Ru3Sr gate on a-Al2O3, with 4.5 O/nm² at the interface / ML-r2SCAN meta-GGA (remark: a learned potential made the glass) / W_sep (unrelaxed) 2.18 J/m²
crystalline SnHfC2 gate on a-HfO2 / ML-r2SCAN meta-GGA (remark: a learned potential made the glass) / W_sep (unrelaxed) 1.57 J/m²
crystalline Ir3Al gate on a-Al2O3 / ML-r2SCAN meta-GGA (remark: a learned potential made the glass) / W_sep (unrelaxed) 1.98 J/m²
OsW gate on a-SiO2 / ML-r2SCAN meta-GGA (remark: a learned potential made the glass) / W_sep (unrelaxed) 1.45 J/m²
Nb3Hf gate on a-ZrO2, with 2 O/nm² at the interface / ML-r2SCAN meta-GGA (remark: a learned potential made the glass) / W_sep (unrelaxed) 3.69 J/m²
largely disordered CaZr gate on a-Al2O3, with 2 O/nm² at the interface / ML-r2SCAN meta-GGA (remark: a learned potential made the glass) / W_sep (unrelaxed) 3.69 J/m²
Hf3Be gate on a-ZrO2 / ML-r2SCAN meta-GGA (remark: a learned potential made the glass) / W_sep (unrelaxed) 4.40 J/m²
Ti3Mo on amorphous HfO2 / ML-r2SCAN meta-GGA (remark: a learned potential made the glass) / W_sep (unrelaxed) 3.81 J/m²